{"formula": "Ga₅CuNi₆", "sg": "Cmmm", "xc": "ML-r2SCAN meta-GGA", "resistivity times mean free path [×10⁻¹⁶ Ω m²]": 8}
{"formula": "LaZn₅", "sg": "Cmmm", "xc": "ML-r2SCAN meta-GGA", "interband ε2 (0.75 eV)": 54}
{"formula": "Ca8Mg8CuPd7Au8", "sg": "Fmmm", "xc": "ML-r2SCAN meta-GGA", "remark": "probably metallic, and in good metals electrons carry most of the heat", "minimum lattice thermal conductivity [W/(m K)]": 0.55}
{"formula": "Zn₃Be₂O₅", "sg": "P2₁", "xc": "ML-r2SCAN meta-GGA", "density [g/cm³]": 5.2}
{"formula": "CaIr2PdIn3Ge2", "sg": "Amm2", "xc": "ML-r2SCAN meta-GGA", "Poisson ratio": 0.32}
{"formula": "GeNb₃(PO₄)₆", "sg": "R3", "xc": "ML-r2SCAN meta-GGA", "electron mass (in the ab plane) [m_e]": 5}
{"formula": "ScTa₄C₅", "sg": "I4/m", "xc": "ML-r2SCAN meta-GGA", "net moment [μB per atom]": 0.00}
{"formula": "Ca₂Sc₈Ag₃Pt", "sg": "C2/m", "xc": "ML-r2SCAN meta-GGA", "resistivity times mean free path along best axis [×10⁻¹⁶ Ω m²]": 24}